Compound  Space group  Case  Theory  Remark  Result
chromium(IV) oxide (CrO2)  P21/c  (0 1 0) surface  ML-r2SCAN  -  E_surf 1.3 J m-2
LaIr5/aluminum phosphide (001) interface  -  -  ML-r2SCAN with HSE06 band edges  this method failed a lab check  Ec − EF at the interface 0.6 eV
β-wolfram  -  dilute In impurity  ML-r2SCAN  -  dissolution energy from the elemental solute 1.9 eV
amorphous SiO2/HfO2 with an oxide layer of 75% Li and 25% Pr  -  -  ML-r2SCAN  a learned potential made the glass; this method failed a lab check; the HfO2 is largely crystalline  ΔVt -0.81 V
aluminum(III) oxide (Al2O3)  R-3c  manganese atom occupying an aluminum lattice site (Mn(Al))  ML-r2SCAN with HSE06 band edges  further charges may be stable  (0/-) thermodynamic transition level above the valence band edge 4.3 eV
Mg3HC2N5  Pc  -  ML-HSE06  -  predicted energy band gap 4.6 eV
trigonal tantalum hemicarbide (0001) with a rhombohedral RbSmSe2(0001) overlayer  -  -  ML-r2SCAN+rVV10  this method failed a lab check  W_sep 0.4 J m-2
non-crystalline WTiON (16.8 at.% W, 16.1 at.% Ti, 36.2 at.% O and 30.9 at.% N)  -  -  ML-r2SCAN with HSE06's shift  a learned potential made the glass; this method failed a lab check  predicted Eg (Tauc) 3.0 eV
non-crystalline Sb-Te-S (31 at.% Te and 19 at.% S, balance Sb)  -  -  ML-r2SCAN+rVV10  a learned potential made the glass  mass density (ρ) 5.5 g/cm^3
amorphous Sn63Ga29Zn8 oxide  -  -  ML-r2SCAN  a learned potential made the glass  ε(0) 14
In3Re3S4Cl4  C2/c  at 300 K  ML-r2SCAN+rVV10  -  lattice thermal conductivity κ_pure of isotopically pure material 0.6 W m⁻¹ K⁻¹
titanium ditelluride/1L-h-BN junction  -  -  ML-r2SCAN+rVV10 with HSE06 band edges  this method failed a lab check  Ec − EF at the interface 3.8 eV
C7H8N2OSe2  P-1  -  ML-HSE06  -  predicted energy band gap 2.7 eV
non-crystalline Ga-Sb-Ge (22 at.% Sb and 19 at.% Ge, balance Ga)  -  -  ML-r2SCAN+rVV10  a learned potential made the glass  mass density (ρ) 5.7 g/cm^3
hafnium nitride (100)/1L-α-In2Se3 (tetrahedral indium down) junction  -  -  ML-r2SCAN+rVV10  -  energy per unit area to separate the interface into unrelaxed slabs 2.1 J m-2
CaMg2Ni5SbAu5  Amm2  -  ML-r2SCAN  -  unscreened plasma frequency 3.5 eV
a-Si0.8Ga0.2O1.38N0.35 gate dielectric on gallium nitride  -  -  ML-r2SCAN with hybrid band edges  a learned potential made the glass; this method failed a lab check  conduction band discontinuity (Si0.8Ga0.2O1.38N0.35 relative to GaN) 2.9 eV
Cmcm LaRh(010) on Fm-3m Rh(111)  -  -  ML-r2SCAN+rVV10  this method failed a lab check  W_sep 3.1 J m-2
Ti4CoGe3  R-3m  (0001) surface  ML-r2SCAN  -  E_surf 1.6 J m-2
LaBiS3  P21/m  -  ML-r2SCAN+rVV10  -  hole eff. mass 0.9 m_0
junction between CdSe0.0625Te0.9375 and Hg0.625Cd0.375Te, (110) orientation, at the in-plane lattice constant of CdTe  -  -  ML-HSE06 + SOC  this method failed a lab check  valence band step from Hg0.625Cd0.375Te to CdSe0.0625Te0.9375 -0.3 eV
CsCrP2S6  P21/c  -  ML-r2SCAN+rVV10  -  hole eff. mass 5 m_0
Na3ReO5  P3121  -  ML-r2SCAN0  -  predicted energy band gap 5.4 eV
non-crystalline zinc indium tungsten niobium oxide (In/(Zn+In+W+Nb) = 0.29, W/(Zn+In+W+Nb) = 0.19, Nb/(Zn+In+W+Nb) = 0.13)  -  -  ML-r2SCAN with HSE06's shift  a learned potential made the glass; this method failed a lab check  predicted Eg (Tauc) 3.7 eV